ML-r2SCAN + SOC predicts that ordered K0.75Li0.25AgF2 (C2/m) has a r2SCAN gap with the coupling of 1.78 eV.
ML-r2SCAN + SOC gives PdSb2F5 (C2/c) a r2SCAN gap with the coupling of 1.25 eV.
ML-r2SCAN + SOC predicts that SnF3 (Fm-3m) has a r2SCAN gap with the coupling of 3.43 eV.
ML-r2SCAN + SOC gives K3Rb2AtO6 (C2/m) a r2SCAN gap with the coupling of 1.57 eV.
ML-r2SCAN + SOC predicts that Ba2Au2GeS5 (C2/m) has a r2SCAN gap with the coupling of 1.59 eV.
ML-r2SCAN + SOC gives Cd(OH)F (P4/ncc) a r2SCAN gap with the coupling of 2.54 eV.
ML-r2SCAN + SOC gives C12H10Cl2HgGe2 (P-1) a r2SCAN gap with the coupling of 2.96 eV.
ML-r2SCAN + SOC gives NH4In(HSbO3)2 (P63mc) a r2SCAN gap with the coupling of 3.66 eV.